Machine-learning estimates (not calculations):

[ML-r2SCAN] Dy2Ru5Ga9 in Pbcn: elastic modulus c33 = 243 GPa
[ML-r²SCAN+rVV10 shifted to the HSE06 gap] SrCa2ZnTe4 in Cmcm: c-axis refractive index at 589 nm = 2.79
[ML-r2SCAN] Li5NCl2 in Immm: spacing of the two lowest CBs = 1.73 eV
[ML-r²SCAN shifted to the HSE06 gap] kaliochalcite (KCu2H3S2O10): constringence = 42.5